Estimates for ideal, clean interfaces

Compound, Method, Remark, Work of separation [J/m²]
orthorhombic FeB (001) on top of rhombohedral KBrO3 (11-20), surrogate r²SCAN+rVV10, this method failed a lab check: work of separation, 2.6
tetragonal Ir3Si (101) on top of orthorhombic WTe2 (001), surrogate r²SCAN+rVV10, -, 1.3
Cmcm YGe3(010) on Cm InGa3N4(010) [wurtzite (11-20)], surrogate r²SCAN+rVV10, this method failed a lab check: work of separation, 2.7
β-Co (100) on top of orthorhombic Si2N2O (100), surrogate r²SCAN+rVV10, this method failed a lab check: work of separation, 2.3
hexagonal Ta2AlC (0001) on top of orthorhombic Ag2O3 (110), surrogate r²SCAN+rVV10, this method failed a lab check: work of separation, 9.6
tetragonal Ta2Si (101) on top of orthorhombic Ti6Ge5 (011), surrogate r²SCAN+rVV10, -, 3.9
body-centered cubic K (111) on top of trigonal Ni2In3 (01-11), surrogate r²SCAN+rVV10, -, 1
hexagonal Ti2InN (0001) on top of cotunnite-type BaH2 (001), surrogate r²SCAN+rVV10, this method failed a lab check: work of separation, 1.5
tetragonal SrGa4 (112) on top of NaCl-type PaAs (100), surrogate r²SCAN+rVV10, -, 1.3
α-Tl (0001) on top of rhombohedral Ca2Pt3O8 (0001), surrogate r²SCAN+rVV10, this method failed a lab check: work of separation, 1.1
CsCl-type VTc (110) on top of fcc Cu (111), surrogate r²SCAN+rVV10, -, 3.9
orthorhombic Zr3AlN (001) on top of delafossite PtCoO2 (0001), surrogate r²SCAN+rVV10, -, 6.2
hexagonal LaCu2 (0001) on top of hexagonal Zr (0001), surrogate r²SCAN+rVV10, -, 3.4
R-3m Bi(0001) on P63/mmc Na3Sb(10-10), surrogate r²SCAN+rVV10, this method failed a lab check: work of separation, 0.3
rhombohedral Ti8C5 (01-15) on top of orthorhombic NbB (010), surrogate r²SCAN+rVV10, -, 4.6
B32 LiGa (110) on top of orthorhombic TaNi3 (010), surrogate r²SCAN+rVV10, -, 3.3